Estimates for ideal, clean interfaces

formula	theory	remark	ideal work of separation [J/m²]
P42/mnm TaO2(100) on Pnnm PtGe2(010)	ML-estimated r2SCAN+rVV10	-	0.85
Zn(0001) bonded to TaC(001)	ML-estimated r2SCAN+rVV10	this method has passed no lab check, and failed one on pairs that react	1.44
tetragonal Hf3Ge2(100)/tetragonal ZnF2(101)	ML-estimated r2SCAN+rVV10	this method failed a lab check: work of separation	2.27
hcp Os(0001)/cubic Ba2MgWO6(111)	ML-estimated r2SCAN+rVV10	this method failed a lab check: work of separation	1.47
P63/mmc La(0001) on Pm-3m SrTl(111)	ML-estimated r2SCAN+rVV10	-	1.59
orthorhombic YGe3(001)/monoclinic Ni3Sn4(001)	ML-estimated r2SCAN+rVV10	-	1.76
body-centered tetragonal In(001)/tetragonal Sr4As2O(001)	ML-estimated r2SCAN+rVV10	this method failed a lab check: work of separation	0.86
TiO2(100) (P42/mnm)/orthorhombic Pb3O4(110)	ML-estimated r2SCAN+rVV10	-	0.31